{"formula": "amorphous Si0.84Na0.11Ge0.05O1.84", "xc": "ML-DFT (r2SCAN)", "remark": "a learned potential made the glass", "static dielectric constant": 4.5}
{"formula": "Si2PbS2F18", "sg": "#147", "xc": "ML-hybrid DFT (HSE06)", "predicted band gap [eV]": 6.6}
{"formula": "HgScS2F", "sg": "P4/mmm", "xc": "ML-DFT (r2SCAN)", "shear modulus [GPa]": 39}
{"formula": "AlGaN2(100) [wurtzite (11-20)] covered by Li3Sb(110)", "xc": "ML-r²SCAN+rVV10 with HSE06 band edges", "valence offset (film less substrate) [eV]": 2.4}